Estimates for ideal, clean interfaces

| Compound | Method | Remark | Result |
|---|---|---|---|
| R-3 ZnGeO3(0001) on P-3c1 Mg4Nb2O9(0001) | ML-predicted r2SCAN+rVV10 | - | work of separation (WoS) 2 J/m^2 |
| P63/mcm Nb5N6(0001) on P4/mmm FePd(101) | ML-predicted r2SCAN+rVV10 | - | work of separation (WoS) 2.4 J/m^2 |
| Hf(0001) on V-ended V2AlC(0001) (211 MAX structure) | ML-predicted r2SCAN+rVV10 | this method has passed no lab check, and failed one on pairs that react | interfacial cleavage energy 4.5 J/m^2 |
| orthorhombic Cu3Sn (001)/β-ThCl4 (101) interface | ML-predicted r2SCAN+rVV10 | this method failed a lab check: work of separation | work of separation (WoS) 0.3 J/m^2 |
| orthorhombic CaZrO3 (001)/cubic ZnAl2O4 (110) interface | ML-predicted r2SCAN+rVV10 | - | work of separation (WoS) 2.9 J/m^2 |
| bcc Nb (110)/cubic CuCl (110) interface | ML-predicted r2SCAN+rVV10 | this method failed a lab check: work of separation | work of separation (WoS) 2.4 J/m^2 |
| P63/mmc Co(10-10) on Cmcm CrB(021) | ML-predicted r2SCAN+rVV10 | - | work of separation (WoS) 5.8 J/m^2 |
| hexagonal Ru (0001)/tetragonal ZnSnP2 (110) interface | ML-predicted r2SCAN+rVV10 | this method failed a lab check: work of separation | work of separation (WoS) 2.8 J/m^2 |
| cubic AuZn (110)/L12 CuAu3 (100) interface | ML-predicted r2SCAN+rVV10 | - | work of separation (WoS) 2.7 J/m^2 |
| α-MoGe2 (001)/tetragonal Mo3B2 (110) interface | ML-predicted r2SCAN+rVV10 | - | work of separation (WoS) 4.5 J/m^2 |
| orthorhombic Ti3B4 (001)/tetragonal AgInS2 (101) interface | ML-predicted r2SCAN+rVV10 | this method failed a lab check: work of separation | work of separation (WoS) 2.2 J/m^2 |
| I4/mmm CaO2(001) on P-62m CaAgAs(10-10) | ML-predicted r2SCAN+rVV10 | - | work of separation (WoS) 1.6 J/m^2 |
| R-3m B13C2(0001) on Fm-3m K2Se(111) | ML-predicted r2SCAN+rVV10 | this method failed a lab check: work of separation | work of separation (WoS) 1 J/m^2 |
| cubic LaPd3 (111)/4H-CdBr2 (0001) interface | ML-predicted r2SCAN+rVV10 | this method failed a lab check: work of separation | work of separation (WoS) 0.5 J/m^2 |
| Pmmn Cu3Ge(001) on P63/mmc Hf(10-10) | ML-predicted r2SCAN+rVV10 | - | work of separation (WoS) 3.6 J/m^2 |
| fcc Rh (111)/D03 LaMg3 (110) interface | ML-predicted r2SCAN+rVV10 | - | work of separation (WoS) 3.8 J/m^2 |